Wherever a method is named below, the value is a machine-learned estimate of what it would give, not a calculation or measurement. Some random noise has been added.

With exchange and correlation described by surrogate r2SCAN, the segregation energy (energy change on moving the dopant from inside the semiconductor to its most stable interface site) for the Mo_i defect at the interface of Si(110) with an overlayer of Ti (remark: an idealized interface) is about -3.71 eV.
Note on Ti at an interstitial site at the HfGe2 (C49)/Si(110) interface (remark: an idealized interface): segregation energy (negative when the best interface site is more stable than a site inside the semiconductor) with surrogate r2SCAN is -1.8 eV.
The surrogate r2SCAN energy of segregation (dopant at the optimal interface site minus dopant in the semiconductor) for Te at a site normally held by Si in the interfacial region of PdTe2 (relaxed from COD 2004955)/SiGe(110) (remark: an idealized interface) is about -1.8 eV.
Note that the surrogate r2SCAN best-site segregation energy (interface minus semiconductor interior) for the HfGe/Si(111) interface with substitutional N on the Si site (remark: an idealized interface) is -3.4 eV.
Applied to an extra Sc atom between lattice sites in the interfacial region of Sc3Si5/SiGe(001) (remark: an idealized interface), surrogate r2SCAN gives the dopant segregation energy as about -2.7 eV.
The entry for the HfGe2/Si(110) heterointerface hosting Be substituting for Si (remark: an idealized interface) records the surrogate r2SCAN interface segregation energy as -1.82 eV.
In surrogate r2SCAN, the dopant segregation energy (best interface site relative to the semiconductor interior, negative if the interface is preferred) associated with the Lu3Si5/Si(111) heterointerface hosting the Cu interstitial (remark: an idealized interface) is -1.2 eV.
For reference, the surrogate r2SCAN segregation energy per atom (most stable interface position minus a position inside the semiconductor) for Sn on a host lattice site at the interface between RhSn and Si(111) (remark: an idealized interface) is -0.4 eV.
The surrogate r2SCAN functional places the bulk-to-interface transfer energy (dopant energy at the best interface site minus that in the semiconductor) for a single B atom replacing Ge where MoSi2 meets Ge(111) (remark: an idealized interface) at about -0.2 eV.
With the surrogate r2SCAN functional, the segregation energy (negative when the best interface site is more stable than a site inside the semiconductor) for interstitial Al located at the Ge(111)/Sc boundary (remark: an idealized interface) works out to about -3.9 eV.
